monoclinic MgTi2O2(PO4)2 [No. 14], lithium on the magnesium site, growth conditions most conducive to defect formation; ML-r2SCAN with HSE06 band edges (remark: further charges may be stable); formation energy with the Fermi level at midgap 0.58 eV